Within ML-r²SCAN+rVV10, orthorhombic SnLa<sub>8</sub>Sb<sub>3</sub>C<sub>4</sub>Se<sub>2</sub> in Pmc2<sub>1</sub> is found to have an interband part of Im ε(ω) at a photon energy of 1 eV of 8.0.
trigonal intermetallic Ca<sub>6</sub>ThZn<sub>3</sub>Pd<sub>29</sub> in P-3m1 was studied in ML-r2SCAN meta-GGA, where its interband part of Im ε(ω) at a photon energy of 1 eV equals 33.1.
Within ML-r2SCAN meta-GGA, YRhSn4As in P3 is found to have an interband part of Im ε(ω) at a photon energy of 1 eV of 37.5.
orthorhombic intermetallic CaMn<sub>12</sub>Nb<sub>8</sub>Ag<sub>3</sub> in Cmm2 was studied in ML-r2SCAN meta-GGA, where its interband part of Im ε(ω) at a photon energy of 1 eV equals 42.3.